Estimates for ideal, clean interfaces

compound, method, remark, result
orthorhombic ZrO2(100) covered by tetragonal SrO2(001), ML-estimated r2SCAN+rVV10, -, interface separation energy 1.2 J m-2
interface between Pt(111) and ZnF2(110), ML-estimated r2SCAN+rVV10, this method failed a lab check: a work of adhesion's change between two substrates, work of interfacial separation per unit area 0.6 J m-2
orthorhombic MoP2(111) covered by cubic TiRu(110), ML-estimated r2SCAN+rVV10, -, interface separation energy 3.9 J m-2
interface between Al(111) and TaN-terminated Ta2N(10−11), ML-estimated r2SCAN+rVV10, "this method has passed no lab check, and failed one on pairs that react", work of interfacial separation per unit area 2.4 J m-2
trigonal SnSe2(0001) covered by cubic LaBi(100), ML-estimated r2SCAN+rVV10, this method failed a lab check: work of separation, interface separation energy 0.9 J m-2
cubic Mo3Al2C(100) covered by cubic CoSi(100), ML-estimated r2SCAN+rVV10, -, interface separation energy 3.7 J m-2
cubic CoGa(111) covered by monoclinic Nb6C5(110), ML-estimated r2SCAN+rVV10, -, interface separation energy 4.9 J m-2
cubic PrCd(100) covered by cubic TiC(100), ML-estimated r2SCAN+rVV10, -, interface separation energy 2.1 J m-2
rhombohedral Ba3Nb2O8(0001) covered by hexagonal WB2(0001), ML-estimated r2SCAN+rVV10, this method failed a lab check: work of separation, interface separation energy 0.5 J m-2
tetragonal Ba2ZrO4(110) covered by monoclinic YNbO4(010), ML-estimated r2SCAN+rVV10, -, interface separation energy 1.3 J m-2
rhombohedral Ba3P2O8(0001) covered by cubic ZrMo2(111), ML-estimated r2SCAN+rVV10, this method failed a lab check: work of separation, interface separation energy 1.3 J m-2
SiO2(001) (I-42d) covered by trigonal Ac2O3(0001), ML-estimated r2SCAN+rVV10, -, interface separation energy 2 J m-2
Fm-3m Co2MnSn(100) on Fd-3m ZnAl2O4(110), ML-estimated r2SCAN+rVV10, this method failed a lab check: work of separation, interface separation energy 1.9 J m-2
cubic YbPd(110) covered by tetragonal Co2B(101), ML-estimated r2SCAN+rVV10, -, interface separation energy 2.9 J m-2
Cmce Ga(111) on C2/c Ba2ZnO3(001), ML-estimated r2SCAN+rVV10, this method failed a lab check: work of separation, interface separation energy 1.2 J m-2
Pbcn BiVO4(001) on R-3 CaPtF6(01-12), ML-estimated r2SCAN+rVV10, -, interface separation energy 0.7 J m-2
Pnma Ni2Ge(101) on Fm-3m Cu(111), ML-estimated r2SCAN+rVV10, -, interface separation energy 3.1 J m-2
cubic FeSi(100) covered by GaSe(0001) (P-6m2), ML-estimated r2SCAN+rVV10, -, interface separation energy 0.8 J m-2